Learned estimates of DFT results for possibly hypothetical materials (not simulated directly)

Crystal, Space group, Theory, n-type DOS effective mass [mₑ]
BaFLiTe, P4/nmm, ML-r²SCAN+rVV10, 0.63
C15H15N5S4, P-1, ML-r²SCAN+rVV10, 6.2
F5InMg, C2/c, ML-DFT (r2SCAN), 0.60
LaPt2S4, Pnma, ML-DFT (r2SCAN), 1.54